Neural-network predictions for possibly hypothetical materials (not simulated directly).

Formula & Symmetry & Functional & Result \\
\hline
Hf2NiCo2 & Immm & ML-DFT-r2SCAN & P-wave velocity VP 4.27 km/s \\
NaZnPO4 & P21/c & ML-DFT-r2SCAN & atomisation energy per atom 4.79 eV/atom \\